Every entry in this file is a machine-learned estimate of what the listed functional would return, not a calculated or measured result. Some random noise has been added.

For the binding energy for Bi on the As sublattice next to the Ge_Ga substitutional defect in InGaAs2 (P-4m2) (remark: all defects neutral), the ML-estimated HSE06 value is 0.5 eV.
Here the relaxed separation work for the Ag(111)/α-MoB-type WB(112) interface with Ti at 3/4 monolayer coverage (remark: this method has passed no lab check, and failed one on pairs that react) is given by ML-estimated r2SCAN+rVV10 as 3.11 J/m².
ML-estimated HSE06 predicts the binding energy of the added interstitial for Ta at an interstitial site bound to a cluster of four C substituted next to a vacancy in germanium (remark: all defects neutral) to be 5.3 eV.
The ML-estimated HSE06 functional places the pairing energy (isolated neutral defects minus neutral pair, positive if bound) for the first-neighbour pair formed by a single Br atom replacing Ge and the H-on-Ge substitution in SiGe, ordered as zinc blende (the real alloy is random) at about 2.7 eV.
